Surrogate-model predictions

formula  symmetry  case  method  remark  result
MgO  Fm-3m  nearest-neighbor pair of an oxygen atom at an interstitial site and aluminum at a magnesium site  ML-HSE06  shallow levels aren't counted  location of ε(+2/+1) above the valence band edge 0.21 eV
bixbyite Sc2O3  -  nearest-neighbor pair of a Cu_Sc substitution and cadmium in place of one scandium atom  surrogate HSE06  shallow levels aren't counted  ε(-1/-2) − E_V 1.95 eV